Al3Sc(111) coating on ZrO2(100) (polar orthorhombic hafnia structure) / ML-r2SCAN+rVV10 (remark: this method failed a lab check) / interface separation energy 1.48 J m⁻²
Au(111) coating on MgWO4(010) (wolframite structure) / ML-r2SCAN+rVV10 (remark: this method failed a lab check) / interface separation energy 0.54 J m⁻²
V(110) coating on ScB2(10−11) (aluminium diboride structure) / ML-r2SCAN+rVV10 (remark: this method failed a lab check) / interface separation energy 4.20 J m⁻²
Li(110) coating on ZrSiO4(100) (zircon structure) / ML-r2SCAN+rVV10 (remark: this method failed a lab check) / interface separation energy 1.13 J m⁻²
Cu(001) coating on Ca-terminated CaTiO3(010) (orthorhombic perovskite structure) / ML-r2SCAN+rVV10 (remark: this method failed a lab check) / interface separation energy 0.98 J m⁻²
TiAl(101) on CoSi(110) (FeSi structure) / ML-r2SCAN+rVV10 (remark: this method failed a lab check) / interface separation energy 3.43 J m⁻²
Re(0001) coating on B-terminated ScB2(0001) (aluminium diboride structure) / ML-r2SCAN+rVV10 (remark: this method failed a lab check) / interface separation energy 6.01 J m⁻²
Ta(110) on TaN-ended TaN(10−11) (tungsten carbide structure) / ML-r2SCAN+rVV10 (remark: this method failed a lab check) / interface separation energy 4.25 J m⁻²
NiAl(110) coating on LiTaO3(11−20) (lithium niobate structure) / ML-r2SCAN+rVV10 (remark: this method failed a lab check) / interface separation energy 1.28 J m⁻²
CuAu(101) coating on WO3(010) (monoclinic tungsten trioxide structure) / ML-r2SCAN+rVV10 (remark: this method failed a lab check) / interface separation energy 0.57 J m⁻²
Hf(0001) coating on In2O3(0001) (corundum structure) / ML-r2SCAN+rVV10 (remark: this method failed a lab check) / interface separation energy 3.70 J m⁻²
Cr(110) coating on Nb-terminated NbB2(0001) (aluminium diboride structure) / ML-r2SCAN+rVV10 (remark: this method failed a lab check) / interface separation energy 4.88 J m⁻²
Ir(111) coating on NbSi2(0001) (C40 structure) / ML-r2SCAN+rVV10 (remark: this method failed a lab check) / interface separation energy 5.44 J m⁻²
Ti(0001) coating on C-terminated MoC(0001) (tungsten carbide structure) / ML-r2SCAN+rVV10 (remark: this method failed a lab check) / interface separation energy 6.59 J m⁻²
Cu(111) coating on SiO2(0001) (quartz structure) / ML-r2SCAN+rVV10 (remark: this method failed a lab check) / interface separation energy 0.32 J m⁻²
Ti(0001) coating on NaF(110) (rock salt structure) / ML-r2SCAN+rVV10 (remark: this method failed a lab check) / interface separation energy 1.23 J m⁻²
V(110) coating on NaF(001) (rock salt structure) / ML-r2SCAN+rVV10 (remark: this method failed a lab check) / interface separation energy 0.45 J m⁻²
Pt(111) on BeAl2O4(101) (olivine structure) / ML-r2SCAN+rVV10 (remark: this method failed a lab check) / interface separation energy 1.22 J m⁻²
RuAl(110) on Ta2C(0001) (anti-CdI2 structure) / ML-r2SCAN+rVV10 (remark: this method failed a lab check) / interface separation energy 5.36 J m⁻²
Os(0001) coating on Ti-terminated Ti3AlC2(0001) (312 MAX structure) / ML-r2SCAN+rVV10 (remark: this method failed a lab check) / interface separation energy 5.91 J m⁻²
Ga(010) on ThO2(110) (fluorite structure) / ML-r2SCAN+rVV10 (remark: this method failed a lab check) / interface separation energy 1.03 J m⁻²
V(110) coating on Ga2O3(11−20) (corundum structure) / ML-r2SCAN+rVV10 (remark: this method failed a lab check) / interface separation energy 3.76 J m⁻²
Ni(111) coating on ZrC(110) (rock salt structure) / ML-r2SCAN+rVV10 (remark: this method failed a lab check) / interface separation energy 4.32 J m⁻²
Ag(111) coating on BaO(001) (rock salt structure) / ML-r2SCAN+rVV10 (remark: this method failed a lab check) / interface separation energy 0.65 J m⁻²
Sr(111) on NaCl(001) (rock salt structure) / ML-r2SCAN+rVV10 (remark: this method failed a lab check) / interface separation energy 0.23 J m⁻²
RuAl(110) coating on SiO2(001) (α-cristobalite structure) / ML-r2SCAN+rVV10 (remark: this method failed a lab check) / interface separation energy 2.06 J m⁻²
Ga(010) coating on TaC(001) (rock salt structure) / ML-r2SCAN+rVV10 (remark: this method failed a lab check) / interface separation energy 1.60 J m⁻²
CoAl(110) on Pb-ended PbTiO3(100) (tetragonal perovskite structure) / ML-r2SCAN+rVV10 (remark: this method failed a lab check) / interface separation energy 0.88 J m⁻²
K(110) on ZnWO4(010) (wolframite structure) / ML-r2SCAN+rVV10 (remark: this method failed a lab check) / interface separation energy 0.76 J m⁻²
TiAl(101) coating on Y2O3(110) (bixbyite structure) / ML-r2SCAN+rVV10 (remark: this method failed a lab check) / interface separation energy 1.47 J m⁻²
Pd(001) coating on B-terminated HfB2(0001) (aluminium diboride structure) / ML-r2SCAN+rVV10 (remark: this method failed a lab check) / interface separation energy 4.83 J m⁻²
Al3Sc(111) coating on Ta-terminated Ta2B(001) (CuAl2 structure) / ML-r2SCAN+rVV10 (remark: this method failed a lab check) / interface separation energy 3.76 J m⁻²